Surrogate-model predictions for known or invented materials (not calculations):

BaTc on amorphous HfO2 was studied in ML-r²SCAN (remark: a learned potential made the glass), where its work of adhesion W$_{ad}$ for rigid separation equals 2.3 J/m2.
P$\bar{3}$m1 AgScSe$_{2}$ (10$\bar{1}$2) on Pnma Sr$_{2}$Sn (100) was studied in ML-r2SCAN+rVV10 (remark: this method failed a lab check), where its interfacial work of separation equals 1.2 J/m2.
Nb$_{10}$Zn$_{12}$Sn$_{8}$Rh$_{15}$ (#8) was studied in ML-r2SCAN, quasi-harmonic to first order, where its average linear CTE at 300 K (r2SCAN) equals 8 ×10⁻⁶ K⁻¹.
Within ML-r²SCAN, BaY$_{2}$ (#74) is found to have an electrical resistivity at 300 K of 128 μΩ·cm.